KMg2BO4 in P2/m by ML-r2SCAN+rVV10 -> E<sub>form</sub> -2.6 eV/atom
rhombohedral Al<sub>31</sub>RhO<sub>48</sub> (aluminum rhodium oxide) in R3, point defect Rh<sub>i</sub> by ML-DD-RSH-CAM (remark: further charges may be stable) -> ε(+1/0) − E<sub>v</sub> 4.6 eV
monoclinic NaSbS<sub>2</sub> in P2<sub>1</sub>/m by ML-DD-RSH-CAM with spin-orbit coupling -> estimated bandgap energy 1.5 eV
FeSeS in P2/m by ML-r2SCAN meta-GGA -> r2SCAN-BTE orientationally averaged lattice thermal conductivity at 300 K in the isotopically pure limit 27 W/(m K)